Surrogate-model predictions

Formula	Theory	Remark	Interface separation energy [J m⁻²]
Cu3Au(110)/SrNb2O6(010)	ML-r2SCAN+rVV10	this method failed a lab check: work of separation	1.02
P42/mnm CrO2(100) on P4/mmm Sr2Nb5O9(001)	ML-r2SCAN+rVV10	-	2.36
La3TaO7(100)/NaMgF3(101)	ML-r2SCAN+rVV10	-	0.83
LaPd3(100)/Na3As(0001)	ML-r2SCAN+rVV10	this method failed a lab check: work of separation	1.43